cubic Yb4As3; ML-r2SCAN+rVV10; predicted E_gap: 0.00 eV
GaSiNi3P [P2_1/c, No. 14]; ML-DFT (r2SCAN); predicted E_gap: 0.00 eV
Fe3F8 [P-1, No. 2]; ML-r2SCAN+U; predicted E_gap: 1.14 eV
TaBiAsAuBrO9 [P21/m]; ML-r2SCAN+rVV10; predicted E_gap: 0.67 eV
NaCa5Cr4Si5O20(AsO4) [I-4c2, No. 120]; ML-r2SCAN+U; predicted E_gap: 3.48 eV
Y2Ni4GeAs6O24 [P-1, No. 2]; ML-r2SCAN+U; predicted E_gap: 3.53 eV
CuIr2O6 [P4_2/mnm, No. 136]; ML-DFT (r2SCAN); predicted E_gap: 0.00 eV
LaYMgO4 [Cmcm, No. 63]; ML-r2SCAN+rVV10; predicted E_gap: 3.23 eV